Estimated by a model fitted to DFT

formula & method & remark & work of separation [J m⁻²] \\
\hline
P63/mmc Ti(0001) on P63mc InN(0001)A & estimated r2SCAN+rVV10 & this method failed a lab check: work of separation & 4.17 \\
hexagonal NbN (10$\bar{1}$0)/rhombohedral NaRhO$_{2}$ (0001) interface & estimated r2SCAN+rVV10 & this method failed a lab check: work of separation & 0.99 \\
hexagonal NbN (10$\bar{1}$2)/cubic YRh$_{2}$ (100) interface & estimated r2SCAN+rVV10 & - & 3.72 \\
P4mm BaTiO3(100) on Im-3 IrP3(100) & estimated r2SCAN+rVV10 & - & 1.13 \\